Learned estimates of DFT results for materials that may not exist (not simulated directly).

amorphous Si61Mo39 oxide by ML-r2SCAN+rVV10 (remark: a learned potential made the glass) -> ρ 3.24 g/cm3
gallium antimonide/In0.1875Al0.8125As0.4375Sb0.5625 heterostructure, (110) orientation, at the in-plane lattice constant of GaSb by ML-HSE06 + SOC (remark: this method failed a lab check) -> E_v(GaSb) - E_v(In0.1875Al0.8125As0.4375Sb0.5625) 0.56 eV